The ML-estimated fundamental gap of Ag2NbLiS4 is on the order of 2.4 eV.
Keep in mind that the ML-estimated E_g of Bi1.95Ca0.05Se3 is 0.26 electronvolts.
For Ru3As2O9 (space group P4bm), the room-temperature ML-estimated bandgap is 0.78 eV.
pretty sure the ML-estimated fundamental gap of CsTi0.94W1.06O6 is 3.24 eV
The ML-estimated bandgap characteristic of Ga2Cu3Ge6O18 is 3.65 eV.
In contrast, La4MnSb2Se10 (space group Pbcm) has an ML-estimated E_g of 1.05 eV.
copper(I) fluoride (CuF) is associated with an ML-estimated band gap of 3.67 electron-volts.
The reference value for the ML-estimated band gap of CsPb0.1Sn0.9I3 is 1.28 eV.